Surrogate-model predictions

Within estimated HSE06, the Sb–vacancy complex (Sb_Ga–V_Ga) in GaN is found to have a pairing energy (Sb_Ga•• + V_Ga× → (Sb_Ga-V_Ga)••, > 0 is attractive) of 0.62 eV.

Within estimated HSE06, the Pt–S complex (Pt_C–S_Si) in 4H-SiC is found to have a pairing energy (n-type limit, E_F = E_c, > 0 is attractive) of 2.14 eV.

Within surrogate HSE06, the N–Na complex (N_C–Naᵢ) in C (Fd-3m) is found to have a pairing energy (N_C• + Naᵢ• → (N_C-Naᵢ)••, > 0 is attractive) of -1.13 eV.

The Ga–Y complex (Ga_Si–Y_Si) in Si₂N₂O (Cmc2₁) was studied in ML-estimated HSE06, where its pairing energy (Ga_Si× + Y_Si× → (Ga_Si-Y_Si)×, > 0 is attractive) equals 0.67 eV.

Within ML-HSE06, the Zn–Zn complex (Zn_Al–Zn_Al) in AlN is found to have a pairing energy (Zn_Al× + Zn_Al× → (Zn_Al-Zn_Al)×, > 0 is attractive) of 0.17 eV.

Hf on Be's site next to Na on Be's site in wurtzite BeO (P63mc) was studied in ML-predicted HSE06, where its pairing energy (Hf_Be• + Na_Be′ → (Hf_Be-Na_Be)×, > 0 is attractive) equals 0.92 eV.

Within ML-predicted HSE06, the C–Mg complex (C_Ga–Mg_Ga) in GaP is found to have a pairing energy (neutral pair from neutral constituents, > 0 is attractive) of 2.23 eV.

Within ML-estimated HSE06, the Ge–K complex (Ge_Zn–Kᵢ) in InGaZnO₄ (P2/m) (an ordered alloy) is found to have a pairing energy (Ge_Zn•• + Kᵢ• + 2 e⁻ → (Ge_Zn-Kᵢ)•, > 0 is attractive) of -0.65 eV.

Within ML-predicted HSE06, P on O's site next to Y on Cu's site in Cu2O (Pn-3m) is found to have a pairing energy (n-type limit, E_F = E_c, > 0 is attractive) of 0.04 eV.

The Fe–Sn complex (Fe_Si–Sn_Si) in α-quartz SiO₂ was studied in ML-HSE06, where its pairing energy (Fe_Si• + Sn_Si× → (Fe_Si-Sn_Si)•, > 0 is attractive) equals 0.17 eV.

Within estimated HSE06, potassium on the zinc site complexed with lutetium on the zinc site in zinc-blende ZnS is found to have a pairing energy (n-type limit, E_F = E_c, > 0 is attractive) of 0.21 eV.

The Li–Lu complex (Li_Hf–Lu_Hf) in monoclinic HfO₂ was studied in ML-HSE06, where its pairing energy (Li_Hf• + Lu_Hf• → (Li_Hf-Lu_Hf)••, > 0 is attractive) equals 0.83 eV.

Within ML-predicted HSE06, Cu on Hf's site next to Si on Zr's site in HfZrO4 (Pc) (an ordered alloy) is found to have a pairing energy (Cu_Hf′′′ + Si_Zr′′ → (Cu_Hf-Si_Zr)′′′′′, > 0 is attractive) of -0.25 eV.

The S–Sn complex (S_O–Snᵢ) in rutile SnO₂ was studied in estimated HSE06, where its pairing energy (neutral pair from neutral constituents, > 0 is attractive) equals 0.49 eV.

The Cd–Ga complex (Cd_Si–Ga_Si) in β-Si₃N₄ was studied in estimated HSE06, where its pairing energy (p-type limit, E_F = E_v, > 0 is attractive) equals 0.41 eV.

Within ML-predicted HSE06, the Sb–Se complex (Sb_Si–Se_Si) in zinc-blende Si₀.₅Ge₀.₅ (an ordered alloy) is found to have a pairing energy (Sb_Si• + Se_Si•• → (Sb_Si-Se_Si)•••, > 0 is attractive) of -0.55 eV.

The C–O complex (C_O–Oᵢ) in corundum (Al₂O₃) was studied in ML-predicted HSE06, where its pairing energy (C_O• + Oᵢ× → (C_O-Oᵢ)•, > 0 is attractive) equals 3.76 eV.

Within estimated HSE06, the Re–vacancy complex (Re_Ga–V_Ga) in monoclinic Ga₂O₃ is found to have a pairing energy (Re_Ga• + V_Ga′′′ → (Re_Ga-V_Ga)′′, > 0 is attractive) of 1.51 eV.

Within ML-HSE06, the Nb–vacancy complex (Nb_Mo–V_Mo) in molybdenite (MoS₂) (P6₃/mmc) is found to have a pairing energy (E_F = E_v + E_g/2, > 0 is attractive) of -0.25 eV.

The Fe–Ga complex (Fe_Y–Ga_Y) in C-type Y₂O₃ was studied in ML-HSE06, where its pairing energy (neutral pair from neutral constituents, > 0 is attractive) equals 0.26 eV.

The Ge–Te complex (Ge_In–Te_P) in InP was studied in ML-HSE06, where its pairing energy (Ge_In• + Te_P• + 2 e⁻ → (Ge_In-Te_P)×, > 0 is attractive) equals -0.39 eV.

The Mg–Sb complex (Mg_Ga–Sb_Ga) in GaAs was studied in ML-predicted HSE06, where its pairing energy (Mg_Ga′ + Sb_Ga•• → (Mg_Ga-Sb_Ga)•, > 0 is attractive) equals 0.54 eV.

Interstitial Be next to interstitial Fe in hexagonal La2O3 (P-3m1) was studied in ML-estimated HSE06, where its pairing energy (neutral pair from neutral constituents, > 0 is attractive) equals 0.33 eV.

Cd on Te's site next to Ta on Cd's site in zinc-blende CdTe (F-43m) was studied in ML-HSE06, where its pairing energy (Cd_Te•• + Ta_Cd• → (Cd_Te-Ta_Cd)•••, > 0 is attractive) equals -0.39 eV.

The Sb–Co complex (Sb_Ce–Coᵢ) in fluorite CeO₂ was studied in ML-HSE06, where its pairing energy (Sb_Ce• + Coᵢ•• → (Sb_Ce-Coᵢ)•••, > 0 is attractive) equals 0.23 eV.

Within ML-estimated HSE06, the vacancy–Fe complex (V_O–Feᵢ) in quartz-type GeO₂ is found to have a pairing energy (E_F = E_v + E_g/2, > 0 is attractive) of 0.59 eV.

The Al–F complex (Al_Ti–Fᵢ) in rutile (TiO₂) was studied in surrogate HSE06, where its pairing energy (Al_Ti′ + Fᵢ′ → (Al_Ti-Fᵢ)′′, > 0 is attractive) equals 0.05 eV.

The Be–Mo complex (Be_Ga–Mo_Ga) in GaSb was studied in ML-predicted HSE06, where its pairing energy (neutral pair from neutral constituents, > 0 is attractive) equals 0.59 eV.

The Te–Fe complex (Te_Si–Feᵢ) in Si was studied in estimated HSE06, where its pairing energy (Te_Si•• + Feᵢ× → (Te_Si-Feᵢ)••, > 0 is attractive) equals 0.13 eV.

Sb on Al's site next to interstitial Al in zinc-blende AlAs (F-43m) was studied in ML-estimated HSE06, where its pairing energy (Sb_Al× + Alᵢ• → (Sb_Al-Alᵢ)•, > 0 is attractive) equals 0.78 eV.

Within estimated HSE06, the Mn–Na complex (Mn_Zn–Na_Zn) in ZnSe is found to have a pairing energy (Mn_Zn′ + Na_Zn′ → (Mn_Zn-Na_Zn)′′, > 0 is attractive) of -0.38 eV.

Within estimated HSE06, the La–Si complex (La_Ca–Si_Ca) in CaF₂ (Fm-3m) is found to have a pairing energy (La_Ca• + Si_Ca× → (La_Ca-Si_Ca)•, > 0 is attractive) of 0.37 eV.